Rough figures, taken from calculations and perturbed at random

approximate HSE06 run on Si-I, As_Si substitutional defect adjacent to F at an interstitial site finished: stabilization energy of the pair in As_Si(+1) + F_i(+1) → As_Si–F_i(+2) = 0.09 eV
approximate DFT-HSE06 run on 4H-silicon carbide, As-on-Si substitution neighboring a vanadium-on-Si substitution finished: Eb (energy released on pairing) for neutral defects = 1.58 eV
approximate HSE06 run on bixbyite Y2O3, nearest-neighbor pair of a vacant O site and F at an O site finished: complex binding energy with E_F at mid-gap = -0.41 eV
approximate HSE06 run on monoclinic ZrO2 (space group P21/c), Hf_Zr substitutional defect immediately neighbouring a single Ge atom replacing Zr finished: energy released by the reaction Ge_Zr(0) + Hf_Zr(0) → Ge_Zr–Hf_Zr(0) = 0.12 eV
approximate HSE06 run on wurtzite GaN (space group P63mc), Cd_Ga-S_N pair finished: binding energy (attraction positive) for Cd_Ga(0) + S_N(+1) → Cd_Ga–S_N(+1) = -0.16 eV
approximate HSE06 run on α-quartz SiO2 (space group P3221), complex of P at a site normally held by Si and the F_O substitutional defect at nearest-neighbour separation (remark: F_O–P_Si(+2) may not be converged) finished: binding energy of the +2 complex = -0.77 eV
approximate HSE06 run on monoclinic HfO2, nearest-neighbour pair of the Hf monovacancy and the F_O substitutional defect (remark: the host may rearrange around F_O–v_Hf(+1); the host may rearrange around v_Hf(0)) finished: association energy for F_O(+1) + v_Hf(0) → F_O–v_Hf(+1) = 0.14 eV
approximate HSE06 run on α-Al2O3, Ge at a site normally held by Al and one O atom in an interstitial position side by side finished: stabilization energy of the pair in Ge_Al(+1) + O_i(-2) → Ge_Al–O_i(-1) = 0.87 eV
approximate HSE06 run on monoclinic Ga2O3, Ca_Ga substitution paired with an O vacancy finished: energy gain upon Ca_Ga(+1) + v_O(+2) → Ca_Ga–v_O(+3) = 0.07 eV
approximate HSE06 run on rhombohedral LaAlO3, F on O's site next to a vacancy of La finished: neutral-state association energy = 5.82 eV
approximate HSE06 run on rutile SnO2, complex of a vacant O site and a vacant Sn site (remark: v_O–v_Sn can rearrange into a lower defect; v_Sn(0) can rearrange into a lower defect; the host may rearrange around v_Sn(0); v_Sn can rearrange into a lower defect) finished: neutral-state association energy = 3.79 eV
approximate HSE06 run on hexagonal La2O3, complex of a F_O substitution and the La vacancy (remark: the host may rearrange around F_O–v_La(+1); F_O–v_La can rearrange into a lower defect; the host may rearrange around v_La(0)) finished: binding energy (positive if they attract) (F_O(+1) + v_La(0) → F_O–v_La(+1)) = 0.44 eV
approximate HSE06 run on B4 ZnO, first-neighbour pair formed by one N atom in place of a host O atom and the Sn-on-Zn substitution finished: binding energy (positive if they attract) (N_O(-1) + Sn_Zn(+2) → N_O–Sn_Zn(+1)) = 1.94 eV
approximate HSE06 run on HfZrO4 (space group Pc), nearest-neighbor pair of a Ta_Hf substitution and a C_O substitution, an ordered alloy finished: binding energy, neutral complex from neutral partners = 2.33 eV
approximate HSE06 run on HfSiO4 (space group I41/amd), complex of a single Si vacancy and a vacancy on the O sublattice at nearest-neighbour separation (remark: the host may rearrange around v_O–v_Si(+1); v_O–v_Si can rearrange into a lower defect; v_Si can rearrange into a lower defect) finished: binding energy (positive if they attract) (v_O(+2) + v_Si(-1) → v_O–v_Si(+1)) = 4.12 eV
approximate HSE06 run on 2H-WS2 (space group P63/mmc), vacancy of W next to a vacancy of W (remark: v_W–v_W(-2) may not be converged) finished: binding energy associated with v_W(-1) + v_W(-1) → v_W–v_W(-2) = 1.62 eV